These calculated values have been blurred a little, so none is exact.

Checked the approximate DFT-HSE06 3D migration energy barrier E$_m$ for $\mathrm{Si_{i}}$ diffusion in anatase TiO$_2$ (q=+4) and got 1.95 eV.
In this work, the 3D migration energy barrier E$_m$ for Y migration by the vacancy mechanism in In2O3 (Ia-3, bixbyite, on In's site, paired with a vacancy of In, charge -3) at the approximate DFT-HSE06 level is about 2.7 eV.
This section concerns $\mathrm{Au_{i}}$ diffusion in ordered crystalline InGaZnO$_4$ (q=+1) (remark: r2SCAN's barrier changed by +0.31 eV from the smaller supercell to the larger, so it may not be converged in the cell's size), whose migration barrier along [0 1 0] in approximate DFT-HSE06 is about 0.89 eV.
We report the approximate DFT-HSE06 3D migration energy barrier E$_m$ for $\mathrm{Si_{i}}$ diffusion in Ge (q=0) as 0.60 eV.
System: vacancy-mediated Ti diffusion on the Zr sublattice in rock-salt ZrN (remark: The lowest form has the vacancy as far from the guest as the definition allows, so they may repel, and be kept together only by the definition); functional: approximate DFT-r2SCAN; 3D migration energy barrier E$_m$: 4.45 eV.
Within approximate DFT-r2SCAN, the 3D migration energy barrier E$_m$ for $\mathrm{N_{i}}$ diffusion in Pt comes to about 1.54 eV.
If you need the 3D migration energy barrier E$_m$ for $\mathrm{Sb_{i}}$ diffusion in bixbyite In$_2$O$_3$ (q=+3) (remark: In r2SCAN a form with the displaced host atom further from the guest, or the host further rearranged, lies up to 0.4 eV below the lowest compact form), approximate DFT-HSE06 gives about 0.95 eV.
For vacancy-mediated In diffusion on the Ti sublattice in hcp Ti, the energy barrier for migration within the (0 0 1) plane at the approximate DFT-r2SCAN level of theory is 0.2 eV.
Approximate DFT-HSE06 predicts the energy barrier for migration within the (1 1 1) plane for $\mathrm{Au_{i}}$ diffusion in fluorite-type CaF$_2$ (q=-1) (remark: In r2SCAN a form with the displaced host atom further from the guest, or the host further rearranged, lies up to 0.6 eV below the lowest compact form; The lowest form's or the saddle's largest moves, in the smaller cell and then in HSE06, add up to over 0.8 Å, so HSE06's value is less sure) to be 0.18 eV.
Density functional theory with approximate DFT-r2SCAN puts the energy barrier for migration within the (0 0 1) plane for Li migration by the interstitial mechanism in SiC (P63mc, 4H, charge +1) at about 1.96 eV.
Property: migration barrier along [0 1 0]; system: $\mathrm{Mo_{i}}$ diffusion in orthorhombic YF$_3$ (q=+2, unpaired electrons: 2); approximate DFT-r2SCAN value: 1.61 eV.
The entry for vacancy-mediated B diffusion on the C sublattice in diamond-cubic C (q=-2, unpaired electrons: 1) records the approximate DFT-HSE06 3D migration energy barrier E$_m$ as about 3.86 eV.
If you need the 3D migration energy barrier E$_m$ for $\mathrm{Zn_{i}}$ diffusion in AlAs (q=+2), approximate DFT-HSE06 gives about 0.5 eV.
System: vacancy-mediated Ga diffusion on the Al sublattice in θ-Al$_2$O$_3$ (q=-3); functional: approximate DFT-r2SCAN; migration barrier along [0 1 0]: about 3.09 eV.
In the case of $\mathrm{In_{i}}$ diffusion in corundum Al$_2$O$_3$ (q=+3), the 3D migration energy barrier E$_m$ from approximate DFT-r2SCAN is about 3.33 eV.
Going by approximate DFT-HSE06, the 3D migration energy barrier E$_m$ for $\mathrm{Br_{i}}$ diffusion in zinc-blende ZnS (q=+1) should be about 1.03 eV.
